Neural-network predictions for possibly hypothetical materials:

[ML-r2SCAN+rVV10] monoclinic La7AuBr12 (Pc, monoclinic): ΔHf = -2.0 eV/atom
[ML-r2SCAN meta-GGA] cubic ordered SrZr0.5Ti0.5O3 (Fm-3m, cubic), (110) facet: specific surface energy = 1.3 J m-2